Properties predicted by machine learning (not simulated directly):

amorphous Hf48W25Al20Sr7 oxide
functional: ML-r²SCAN
remark: a learned potential made the glass
static dielectric constant: 13.5

non-crystalline Ga15Te85
functional: ML-r2SCAN with HSE06's shift
remark: a learned potential made the glass; this method failed a lab check
estimated Tauc gap: 0.60 eV

Ga0.8125Al0.1875As0.625P0.375/In0.4375Al0.5625As0.625Sb0.375 on GaSb(001)
functional: ML-HSE06 with spin–orbit coupling
remark: this method failed a lab check
hole barrier from the first layer into the second: 0.11 eV

BiAgSrBa [#216], neutral V_Ba, barium chemical potential at its upper limit
functional: ML-r²SCAN
defect formation energy: 2.14 eV